Machine-learning estimates, not calculations

{"compound": "β-Si3N4", "system": "Se substituting for N next to Zr substituting for Si (Se_N–Zr_Si)", "method": "ML-estimated hybrid DFT (HSE06)", "E_bind ((Se_N-Zr_Si)⁻ formed from Se_N⁻ + Zr_Si⁰, positive if bound) [eV]": 1.51}
{"compound": "ordered Hf0.5Zr0.5O2", "space_group": "Pc", "system": "C substituting for O next to Re substituting for Zr (C_O–Re_Zr), chemically ordered alloy", "method": "ML-hybrid DFT (HSE06)", "E_bind ((C_O-Re_Zr)⁸⁺ formed from C_O⁶⁺ + Re_Zr²⁺, positive if bound) [eV]": -1.16}
{"compound": "LaAlO3", "space_group": "R-3c", "system": "Sn migration by the interstitial mechanism, rhombohedral, charge 0", "method": "ML-estimated DFT (r2SCAN)", "migration barrier [eV]": 1}
{"compound": "wurtzite ZnO", "space_group": "P63mc", "system": "vacancy of Zn next to interstitial Be", "method": "estimated hybrid DFT (HSE06)", "remark": "shallow levels aren't counted", "(+/0) thermodynamic transition level above the valence band edge [eV]": 0.16}
{"compound": "baddeleyite (ZrO2)", "system": "B substituting for Zr next to Hf substituting for Zr (B_Zr–Hf_Zr)", "method": "ML-hybrid DFT (HSE06)", "remark": "shallow levels aren't counted", "(2+/+) thermodynamic transition level above the valence band edge [eV]": 0.45}
{"compound": "CdTe", "system": "migration of the Si interstitial, +4 charge state", "method": "ML-estimated hybrid DFT (HSE06)", "migration barrier [eV]": 1.5}
{"compound": "2H-WSe2", "space_group": "P6_3/mmc", "system": "Li substituting for W next to a W vacancy (Li_W–V_W)", "method": "estimated hybrid DFT (HSE06)", "E_bind ((Li_W-V_W)³⁻ formed from Li_W²⁻ + V_W⁻, positive if bound) [eV]": 1.22}
{"compound": "MgO", "system": "migration of the Pt interstitial, +2 charge state", "method": "surrogate DFT (r2SCAN)", "migration barrier [eV]": 1.03}